ML-DFT-r2SCAN predicts that SbSnNi3 (Pnma) (remark: without LO-TO splitting) has a top optical phonon of 259 cm-1.
ML-DFT-r2SCAN predicts that monoclinic celsian Al2BaSi2O8 (remark: without LO-TO splitting) has a top optical phonon of 1134 cm-1.
ML-DFT-r2SCAN predicts that Ir3Re9Ga2Zr3LiN4 (P4/mmm) (remark: without LO-TO splitting) has a top optical phonon of 669 cm-1.
ML-PBE0 gives Ca3In2Mo2O12 (I-4) (remark: without LO-TO splitting) a top optical phonon of 877 cm-1.
ML-r²SCAN+U gives Cr2Sr2SN2F2 (I4/mmm) (remark: without LO-TO splitting) a top optical phonon of 660 cm-1.
ML-DFT-r2SCAN gives Zr3CoS6 (Pc) (remark: without LO-TO splitting) a top optical phonon of 363 cm-1.
ML-r²SCAN+rVV10 gives LaSc8Bi7Se24 (Pbcm) (remark: without LO-TO splitting) a top optical phonon of 279 cm-1.
ML-DFT-r2SCAN gives Al2GeBr2Cl2 (P-31m) (remark: without LO-TO splitting) a top optical phonon of 476 cm-1.
ML-r²SCAN+U predicts that FeZnAg2F7 (Imma) (remark: without LO-TO splitting) has a top optical phonon of 560 cm-1.
ML-r²SCAN+rVV10 gives K3GeTe3 (C2/m) (remark: without LO-TO splitting) a top optical phonon of 252 cm-1.
ML-r²SCAN+rVV10 gives AlInCa2S5 (Cmc21) (remark: without LO-TO splitting) a top optical phonon of 523 cm-1.
ML-DFT-r2SCAN gives Li2SbSe3 (P-1) (remark: without LO-TO splitting) a top optical phonon of 330 cm-1.
ML-r²SCAN+rVV10 predicts that Ca2Y4B (R-3) (remark: without LO-TO splitting) has a top optical phonon of 349 cm-1.
ML-r²SCAN+rVV10 predicts that Cd3ZnMg2Se3S3 (R3m) (remark: without LO-TO splitting) has a top optical phonon of 349 cm-1.
ML-r²SCAN+U+rVV10 gives Mg2H2BrClO2 (C2/c) (remark: without LO-TO splitting) a top optical phonon of 3672 cm-1.
ML-r²SCAN+U gives C15H12N6O3Zn (P-1) (remark: without LO-TO splitting) a top optical phonon of 3325 cm-1.
ML-r²SCANh gives Pb2PoO6 (C2/m) (remark: without LO-TO splitting) a top optical phonon of 589 cm-1.
ML-DFT-r2SCAN predicts that NaNbO3 (R3c) (remark: without LO-TO splitting) has a top optical phonon of 921 cm-1.
ML-DFT-HSE06 predicts that HfCa4P2Se3 (R-3m) (remark: without LO-TO splitting) has a top optical phonon of 334 cm-1.
ML-r²SCAN+rVV10 gives NiCd4Te5 (I-4) (remark: without LO-TO splitting) a top optical phonon of 180 cm-1.
ML-r²SCAN+rVV10 gives Ga3Cs4BSb2Te9Se3 (Cc) (remark: without LO-TO splitting) a top optical phonon of 578 cm-1.
ML-r²SCAN+U gives FeSr2AsO6 (C2/m) (remark: without LO-TO splitting) a top optical phonon of 778 cm-1.
ML-DFT-r2SCAN gives InZnON (Pca21) (remark: without LO-TO splitting) a top optical phonon of 608 cm-1.
ML-r²SCANh predicts that Dy3Zn5Fe3Ge2O18 (Imma) (remark: without LO-TO splitting) has a top optical phonon of 754 cm-1.